Estimated by a model fitted to DFT

[ML-r2SCAN+rVV10] ScTe(10-13) [P6_3/mmc]/Fe(100) [Im-3m] interface: work of separation = 2.9 J/m²
[ML-r2SCAN+rVV10] Cu2SiSe3(010) [Cc]/TiNb3O6(10-11) [R-3] interface: work of separation = 1.2 J/m²
[ML-r2SCAN+rVV10] Hf(0001) [P6_3/mmc]/ZnO(0001)A [P6_3mc] interface (remark: this method failed a lab check: work of separation): work of separation = 5.4 J/m²
[ML-r2SCAN+rVV10] P63/mmc Er(10-11) on P63mc GaN(10-10) (remark: this method failed a lab check: work of separation): work of separation = 3.2 J/m²
[ML-r2SCAN+rVV10] DyH2(111) [Fm-3m]/TaS2(0001) [P6_3/mmc] interface: work of separation = 2 J/m²
[ML-r2SCAN+rVV10] Nb(110) [Im-3m]/ZrO2(110) [Fm-3m] interface (remark: this method failed a lab check: work of separation): work of separation = 2.2 J/m²
[ML-r2SCAN+rVV10] TaIr3(100) [Pm-3m]/LaAsTe(001) [Pnma] interface (remark: this method failed a lab check: work of separation): work of separation = 2.3 J/m²
[ML-r2SCAN+rVV10] BaPd(111) [Cmcm]/PtIn2(110) [Fm-3m] interface: work of separation = 1.5 J/m²
[ML-r2SCAN+rVV10] NiTe2(0001) [P-3m1]/KErTe2(10-11) [R-3m] interface (remark: this method failed a lab check: work of separation): work of separation = 0.3 J/m²
[ML-r2SCAN+rVV10] Ta2O5(100) [C2/c]/SrCaSi(001) [Pnma] interface: work of separation = 1.2 J/m²
[ML-r2SCAN+rVV10] Cu2SnTe3(010) [Imm2]/TiO(20-1) [C2/m] interface: work of separation = 1.6 J/m²
[ML-r2SCAN+rVV10] Nb3Si2(100) [P4/mbm]/Ti6O(10-10) [P-31c] interface: work of separation = 4.3 J/m²
[ML-r2SCAN+rVV10] Ag(110) [Fm-3m]/LaSn3(100) [Pm-3m] interface: work of separation = 1.6 J/m²
[ML-r2SCAN+rVV10] P63mc InN(10-10) on Pnma SrHfO3(010): work of separation = 1.7 J/m²
[ML-r2SCAN+rVV10] SrMg2N2(0001) [P-3m1]/CuInO2(01-12) [R-3m] interface: work of separation = 1.2 J/m²
[ML-r2SCAN+rVV10] LaAlO3(11−20)/CuZn(110) interface (remark: this method failed a lab check: a work of adhesion's change between two substrates): work of separation = 1.1 J/m²